A fitted model's guesses for possibly hypothetical materials (not calculations).

We ran ML-r²SCAN on monoclinic Sr2CuAg (P21/m) and found that its elastic stiffness constant C12 is 23 GPa.
When TiTa2Pt (P42/mmc) is calculated with ML-r²SCAN, the elastic stiffness constant C12 is 110 GPa.
We ran ML-r²SCAN on orthorhombic Ba3CuAs2O9 (Cmc21) and found that its elastic stiffness constant C12 is 53 GPa.
We ran ML-r²SCAN on Ga5Fe6IrPd10Au2 (I4/mmm) and found that its elastic stiffness constant C12 is 124 GPa.
We ran ML-r²SCAN on La2ThZn3In12 (P21/m) and found that its elastic stiffness constant C12 is 42 GPa.
When orthorhombic Y4P2Te (Cmcm) is calculated with ML-r²SCAN, the elastic stiffness constant C12 is 52 GPa.
We ran ML-r²SCAN on monoclinic Ta10V5Mo2W3 (Cm) and found that its elastic stiffness constant C12 is 161 GPa.
We ran ML-r²SCAN on trigonal Ni2Pt12RhAu9 (P3) and found that its elastic stiffness constant C12 is 174 GPa.
We ran ML-r2SCAN+rVV10 on monoclinic AgCuTi2Se4 (C2) and found that its elastic stiffness constant C12 is 48 GPa.
We ran ML-r2SCAN+rVV10 on orthorhombic Y4CaP2 (Cmcm) and found that its elastic stiffness constant C12 is 40 GPa.
We ran ML-r²SCAN on trigonal Sr2SnO3 (P-3m1) and found that its elastic stiffness constant C12 is 50 GPa.
We ran ML-r²SCAN on monoclinic V6InGa3Ge2S16 (Cm) and found that its elastic stiffness constant C12 is 30 GPa.
When orthorhombic Ti21Fe3Ni8Sn8 (Cmcm) is calculated with ML-r²SCAN, the elastic stiffness constant C12 is 91 GPa.
We ran ML-r²SCAN on La2Zn5Pb (Cmcm) and found that its elastic stiffness constant C12 is 39 GPa.
When orthorhombic Ba2Cu5Zn5 (Pmmm) is calculated with ML-r²SCAN, the elastic stiffness constant C12 is 47 GPa.
We ran ML-r²SCAN on triclinic DyZn12Cu7Sn2Au9 (P-1) and found that its elastic stiffness constant C12 is 97 GPa.